# A fitted model's guesses for materials that may not exist (not simulated directly)

Calculations on Rh(001) bonded to B-type pentoxide-type Ta₂O₅(110) with ML-r2SCAN+rVV10 with HSE06 band edges yield a barrier height Φ_Bn of 2.0 eV.
Calculations on Cu₃Au(111) bonded to scheelite-type PbWO₄(101) with ML-r2SCAN+rVV10 with HSE06 band edges yield a barrier height Φ_Bn of 2.1 eV.